Neural-network predictions for real and hypothetical materials (not first-principles results).

orthorhombic Bi1 La3 O3 (space group Pnnm, no. 58) by ML-r²SCAN -> formation enthalpy -3.03 eV per atom
tetragonal Au2 C1 Mo1 O6 (space group I-42m, no. 121) by ML-G0W0 with spin-orbit coupling -> estimated bandgap energy 2.47 eV
BaZn3Cu3HgBi2 (space group P4/nmm) by ML-r²SCAN+rVV10 -> rigidity modulus 22.1 GPa
amorphous Ge₃₈Ag₃₃Te₂₉ by ML-r²SCAN with HSE06's shift (remark: a learned potential made the glass; this method failed a lab check) -> estimated Tauc optical gap 0.33 eV
tetragonal dibarium magnesium disilicate, P dopant on an O site by ML-r²SCAN with HSE06 band edges (remark: further charges may be stable) -> (1+/0) defect level above the top of the valence band 2.30 eV
Cr2Cu2Pt17W (space group P-31m) by ML-r²SCAN -> rigidity modulus 86 GPa
ZrO₂/CoNi interface, with 2 O/nm² at the interface by ML-r²SCAN (remark: a learned potential made the glass; this method failed a lab check) -> effective work function 4.62 eV
orthorhombic Cr2 S4 Si1(001) slab (space group Fddd, no. 70), from the bulk band edges by ML-r²SCAN+U -> VBM depth below vacuum 5.58 eV
Sr2Mg6NbZn2Pd3 (space group P3m1) by ML-r²SCAN -> B_0 53 GPa
orthorhombic Ba1 Dy1 Mg3 Si6(010) slab (space group Cmmm, no. 65) by ML-r²SCAN -> workfunction 3.00 eV
Pt₃Sn(111) in contact with Si-terminated La₂SiO₅(010) (X1 oxyorthosilicate type) by ML-r²SCAN+rVV10 with HSE06 band edges -> n-type Schottky barrier height 2.92 eV
6H-SiC(000-1) covered by Co by ML-r²SCAN with HSE06 band edges (remark: this method failed a lab check) -> n-type Schottky barrier height 1.15 eV
monoclinic Br6 Cs1 K2 Pu1 (space group P2₁/c, no. 14) by ML-r²SCAN+U (remark: without LO-TO splitting) -> maximum zone-center phonon frequency (no LO-TO splitting) 181 cm^-1
monoclinic Ge6 La4 Zn7 (space group C2/m, no. 12), paired La-on-Zn and Zn-on-La antisites, charge: 0 by ML-r²SCAN -> ΔE for site exchange of a nearby atom pair 3.20 eV
CdₓMg₁₋ₓS (x = 0.25)/AlₓGa₁₋ₓAs (x = 0.875) heterojunction grown on GaAs(001) by ML-HSE06 + SOC (remark: this method failed a lab check) -> conduction band offset E_c(Al₀.₈₇₅Ga₀.₁₂₅As) − E_c(Cd₀.₂₅Mg₀.₇₅S) 0.20 eV
ScIr2 on Si(111), with segregated B by ML-r²SCAN -> interfacial energy -0.30 J/m²